ML-r2SCAN gives Ba2Ir3NbGa4 (P-4m2) a plasma frequency of 3.11 eV.
ML-r2SCAN gives Cu2C5PH4SBr (Pc, #7) an E_f of -0.09 eV/atom.
ML-r2SCAN gives amorphous Al0.86Nb0.14O1.64 (remark: a learned potential made the glass) a low-frequency dielectric constant of 10.6.
ML-HSE06 on a learned potential's paths gives Ga_i diffusion in Be2Ga2O7Sn (P4/mcc, #124) (ion charge: 2, path: the easiest) a migration energy barrier of 1.14 eV.
ML-r²SCAN+rVV10 predicts that amorphous Y0.83Al0.13La0.04O1.5 (remark: a learned potential made the glass) has a modulus of elasticity in tension of 112 GPa.
ML-r2SCAN gives Ba3CaO6Pd(11-20) (R-3c, #167) (from the bulk band edges) an E_vac − E_VBM of 3.26 eV.
ML-r²SCAN+rVV10 gives ScCl3 (0001) with a Bi2O2Te (112) overlayer (remark: this method failed a lab check) an ideal work of separation (W_sep) of 0.21 J/m².
an ML model of the study of adsorption in HSE06+D4 (starting from r²SCAN's structures) predicts that AgRuSc(11-1) (P21/m, #11) has an adsorption energy E_ads of CO calculated using HSE06 with the D4 dispersion correction of -2.55 eV.
ML-r²SCAN+rVV10 gives AgKTe4Y2 (Cmcm, #63) a hole effective mass m_h* of 0.44 m_0.
ML-r²SCAN+rVV10 gives MgTe2Zn (Pna21, #33) (remark: without LO-TO splitting) an ω_max(Γ) of 262 cm^-1.
ML-r2SCAN predicts that Co15GaW4Zr (P4/mmm, #123) has a G-modulus of 115 GPa.
ML-r2SCAN predicts that the (11-2) surface of Na2B2S7 (C2/c) has an E_vac − E_VBM of 5.46 eV.
ML-r²SCAN+rVV10 gives MgSe2Zn(100) (Pmn21, #31) (from the bulk band edges) an E_vac − E_VBM of 6.26 eV.
ML-r²SCAN+rVV10 predicts that P21/c Ag2SiS3(001) on P-3m1 CaCd2Sb2(10-11) (remark: this method failed a lab check) has an ideal work of separation (W_sep) of 0.64 J/m².
ML-HSE06 predicts that CoO6PbSe2 (Pna21, #33) has a high-frequency relative permittivity of 3.92.
an ML model of a dielectric-dependent hybrid with spin–orbit coupling gives the junction between Sr0.5Ca0.5SnO3 and SrHfO3, coherently strained to (001)-oriented KTaO3 (remark: this method failed a lab check) a conduction-band offset (SrHfO3 minus Sr0.5Ca0.5SnO3) of 1.93 eV.